Surrogate-model predictions

Crystal & Symmetry & System & Method & Binding energy Eb for Fermi level at the conduction band minimum (positive if bound) [eV] \\
\hline
4H-carborundum & P6₃mc & substitutional Pd impurity at the C site paired with the F interstitial & estimated HSE06 & -0.03 \\